Rough figures, taken from calculations and perturbed at random.

Evaluating the segregation energy E_seg from the In0.5Al0.5P interior for B in place of Al, Ga or In at the interface of In0.5Al0.5P on In0.5Ga0.5P(001) (1.55×10¹⁴ per cm²) with approximate r2SCAN gives about -0.07 eV.
For cadmium substituted for aluminum or gallium at the interface between AlN and the GaN(0001) substrate (2.85×10¹⁴ cm⁻²), the segregation energy E_seg from the GaN interior at the approximate r2SCAN level of theory is about 0.0 eV.
Approximate r2SCAN | Zn in place of Ge or Si at the interface of Si on Si0.75Ge0.25(001) (0.83×10¹⁴ per cm²) (remark: the alloy is an ordered stand-in) | segregation energy E_seg from the Si0.75Ge0.25 interior | about -0.01 eV
When O as an interstitial at the interface of Si0.75Ge0.25 on Si(001) (0.84×10¹⁴ per cm²) (remark: the alloy is an ordered stand-in; a nearly equal site gives another shift) is treated with approximate r2SCAN, the segregation energy E_seg from the Si0.75Ge0.25 interior is about 0.09 eV.
The approximate r2SCAN prediction for the segregation energy E_seg from the AlAs interior of silicon substituted for aluminum or gallium at the interface between AlAs and the GaAs(001) substrate (1.56×10¹⁴ cm⁻²) is about 0.03 eV.
What does approximate HSE06 give for the segregation energy E_seg from the In0.25Ga0.75As interior of the Bi-on-As substitutional defect at the interface of In0.25Ga0.75As on (001)-oriented GaAs (1.56×10¹⁴ cm⁻²)? 0.00 eV.
The approximate r2SCAN prediction for the energy of segregation from the silicon interior to the interface of H as an interstitial at the interface of Si0.5Ge0.5 on Si(001) (1.69×10¹⁴ per cm²) (remark: the alloy is an ordered stand-in) is about 0.00 eV.
System: interstitial H at the In0.5Ga0.5P/GaAs(001) interface (1.56×10¹⁴ cm⁻²); functional: approximate r2SCAN; segregation energy E_seg from the GaAs interior: -0.25 eV.
In the approximate HSE06 description of the Si/Si0.75Ge0.25(001) heterojunction with Na incorporated interstitially at the interface (1.66×10¹⁴ cm⁻²) (remark: the alloy is an ordered stand-in), the segregation energy E_seg from the Si0.75Ge0.25 interior is about 0.0 eV.
The approximate HSE06 number for the energy of segregation from the silicon interior to the interface of Cu as an interstitial at the interface of GaP on Si(001) (1.69×10¹⁴ per cm²) is -0.05 eV.
For sulfur substituted for arsenic or phosphorus at the interface between In0.5Ga0.5P and the GaAs(001) substrate (1.56×10¹⁴ cm⁻²), the segregation energy E_seg from the GaAs interior at the approximate r2SCAN level of theory is -0.2 eV.
For the segregation energy E_seg from the In0.5Ga0.5As interior of the Se-on-As substitutional defect at the interface of In0.5Al0.5As on (001)-oriented In0.5Ga0.5As (1.44×10¹⁴ cm⁻²), approximate r2SCAN yields about 0.10 eV.
Method: approximate HSE06; property: segregation energy E_seg from the GaAs interior; structure: silicon substituted for gallium or indium at the interface between In0.5Ga0.5P and the GaAs(001) substrate (1.56×10¹⁴ cm⁻²); value: -0.04 eV.
